Properties predicted by machine learning for possibly hypothetical materials (not first-principles results).

With ML-r2SCAN+rVV10, we obtain for Y (0001)/1L-PdSe2 a work per unit area to rigidly separate the interface of 5.46 J m-2.

Calculations on TiN (100)/1L-PdSe2 with ML-r2SCAN+rVV10 yield a work per unit area to rigidly separate the interface of 1.42 J m-2.